BiFrO12Si2Te2 [C2, #5] by ML-r²SCAN+rVV10 -> estimated band gap Eg 3.27 eV
Fe6K15O20Zr4 [P4bm, #100] by ML-r²SCAN+U -> estimated band gap Eg 1.02 eV